Task: estimate the ML-HSE06 + SOC result for the In0.75Al0.25As0.375P0.625/In0.4375Ga0.5625As0.9375Sb0.0625 interface, coherently strained to (001)-oriented InP (remark: this method failed a lab check).
Answer: CBO (In0.4375Ga0.5625As0.9375Sb0.0625 − In0.75Al0.25As0.375P0.625) -0.5 eV

Task: estimate the ML-HSE06 + SOC result for the In0.8125Al0.1875As0.625Sb0.375/ZnTe interface, coherently strained to (001)-oriented ZnTe (remark: this method failed a lab check).
Answer: CBO (ZnTe − In0.8125Al0.1875As0.625Sb0.375) 1.2 eV

Q: What does ML-HSE06 + SOC give for the Ga0.8125In0.1875P/In0.1875Ga0.8125As0.625P0.375 interface, coherently strained to (001)-oriented GaAs (remark: this method failed a lab check)?
A: The CBO (In0.1875Ga0.8125As0.625P0.375 − In0.1875Ga0.8125P) is -0.2 eV.

Task: estimate the ML-HSE06 + SOC result for Al0.9375Ga0.0625As0.875P0.125/AlAs on Al0.0625Ga0.9375As(001) (remark: this method failed a lab check).
Answer: CBO (AlAs − Al0.9375Ga0.0625As0.875P0.125) 0.0 eV

Q: What does ML-HSE06 + SOC give for the In0.125Al0.8125Ga0.0625As0.6875P0.3125/AlP0.125As0.875 interface, coherently strained to (001)-oriented GaAs (remark: this method failed a lab check)?
A: The CBO (AlAs0.875P0.125 − In0.125Al0.8125Ga0.0625As0.6875P0.3125) is -0.1 eV.

Q: What does ML-HSE06 + SOC give for AlAs0.1875P0.5Sb0.3125/Zn0.9375Mg0.0625S0.125Se0.875 on Al0.75Ga0.25As(110) (remark: this method failed a lab check)?
A: The CBO (Zn0.9375Mg0.0625S0.125Se0.875 − AlAs0.1875P0.5Sb0.3125) is 0.0 eV.

Q: What does ML-HSE06 + SOC give for the GaSb0.625As0.375/GaSb interface, coherently strained to (001)-oriented GaSb (remark: this method failed a lab check)?
A: The CBO (GaSb − GaAs0.375Sb0.625) is 0.4 eV.

Task: estimate the ML-HSE06 + SOC result for the Ga0.75In0.25Sb/CdTe0.625Se0.375 interface, coherently strained to (001)-oriented GaAs (remark: this method failed a lab check).
Answer: CBO (CdSe0.375Te0.625 − In0.25Ga0.75Sb) -0.4 eV